Estimated by a model fitted to DFT

We ran ML-predicted HSE06 on the N_O-Sn_Zr complex in ZrSiO4 (I41/amd) (remark: shallow levels aren't counted) and found that its (+5/+4) level measured from the valence band maximum is 0.66 eV.
When Li substituting for Si and the F_i defect on neighbouring sites in α-quartz SiO2 (P3221) is calculated with ML-estimated HSE06 (remark: shallow levels aren't counted), the transition level above valence band (0/-1) is 2.59 eV.
When the Lu_Hf-Na_i complex in monoclinic HfO2 (P21/c) is calculated with ML-estimated HSE06 (remark: shallow levels aren't counted), the ε(+1/0) referenced to the valence band edge is 0.29 eV.
When Ba on Zr's site next to interstitial Cr in monoclinic ZrO2 (P21/c) is calculated with ML-estimated HSE06 (remark: shallow levels aren't counted), the transition level for -2/-3 relative to the VBM is 5.17 eV.
We ran surrogate HSE06 on a complex of carbon substituting for oxygen and a potassium atom at an interstitial site in sapphire (Al2O3) (remark: shallow levels aren't counted) and found that its thermodynamic charge transition level (0/-1) from the valence band is 4.68 eV.
We ran ML-estimated HSE06 on the Mo_Ga-V_Ga complex in monoclinic Ga2O3 (remark: shallow levels aren't counted) and found that its thermodynamic charge transition level (+1/0) from the valence band is 1.22 eV.
When As on Si's site next to S on C's site in 4H-SiC is calculated with ML-predicted HSE06 (remark: shallow levels aren't counted), the ε(+2/+1) referenced to the valence band edge is 1.52 eV.
We ran ML-predicted HSE06 on the Ca_Hf substitutional defect with one Mg atom in place of a host Hf atom as its nearest neighbour in Hf0.5Zr0.5O2 in hafnia's polar orthorhombic form, with Hf and Zr in alternate (001) planes (remark: shallow levels aren't counted) and found that its transition level above valence band (+1/0) is 0.66 eV.
When a Re_W substitution next to a Zn atom occupying a W site in bulk 2H-WSe2 is calculated with ML-predicted HSE06 (remark: shallow levels aren't counted), the 0/-1 level relative to the VBM is 0.31 eV.
When P on O's site next to P on O's site in bixbyite Sc2O3 is calculated with surrogate HSE06 (remark: shallow levels aren't counted), the transition level above valence band (+6/+4) is 1.39 eV.
When a complex of Be substituting for Ga and Ba substituting for Ga at nearest-neighbour separation in zinc-blende GaAs is calculated with ML-estimated HSE06 (remark: shallow levels aren't counted), the -1/-2 charge-state transition energy above the VBM is 0.72 eV.
When C on O's site next to In on Ge's site in quartz-type GeO2 is calculated with surrogate HSE06 (remark: shallow levels aren't counted), the transition level above valence band (-1/-2) is 5 eV.
We ran surrogate HSE06 on a complex of arsenic replacing a nitrogen atom and cadmium at an aluminum site in wurtzite AlN (remark: shallow levels aren't counted) and found that its +2/+1 level relative to the VBM is 1.16 eV.
We ran ML-estimated HSE06 on the Au_Si-Cu_i pair in diamond cubic Si (remark: shallow levels aren't counted) and found that its ε(+1/0) − E_V is 0.31 eV.
We ran ML-predicted HSE06 on a N_Ga substitution next to a vacant N site in wurtzite GaN (remark: shallow levels aren't counted) and found that its location of ε(+1/0) above the valence band edge is 1.97 eV.
When Fe substituting for W paired with an extra, interstitial Cu atom in 2H-WS2 is calculated with ML-HSE06 (remark: shallow levels aren't counted), the +1/-1 thermodynamic level (from VBM) is 0.39 eV.
We ran ML-predicted HSE06 on a complex of Zn occupying one C site and As substituting for C at nearest-neighbour separation in diamond (C) (remark: shallow levels aren't counted) and found that its +1/0 thermodynamic level (from VBM) is 1.76 eV.